| Crystal | Functional | Remark | Result |
|---|---|---|---|
| cubic AlAs(110) covered by cubic CsF(100) | ML-r2SCAN+rVV10 with HSE06 band edges | - | valence-band offset (CsF minus AlAs) -1.89 eV |
| orthorhombic Sb2Se3(100) covered by hexagonal BaNiO3(10-10) | ML-r2SCAN+rVV10 with HSE06 band edges | - | valence-band offset (BaNiO3 minus Sb2Se3) -0.72 eV |
| cubic CaO(100) covered by rhombohedral LaAlO3(01-12) | ML-r2SCAN+rVV10 with HSE06 band edges | - | valence-band offset (LaAlO3 minus CaO) 0.14 eV |
| A-type Nd2O3(01-11) covered by tetragonal SrHCl(001) | ML-r2SCAN+rVV10 with HSE06 band edges | 4f levels left out | valence-band offset (SrHCl minus Nd2O3) -0.18 eV |